Predictions of a model fitted to DFT for possibly hypothetical materials.

Crystal  Theory  Valence band offset (film relative to the substrate) [eV]
cubic SrSe(100)/tetragonal ZrO2(001) heterojunction  ML-r2SCAN+rVV10 with HSE06 band edges  3.3
monoclinic Te2O5(001)/monoclinic La2Si2O7(001) heterojunction  ML-r2SCAN+rVV10 with HSE06 band edges  -0.1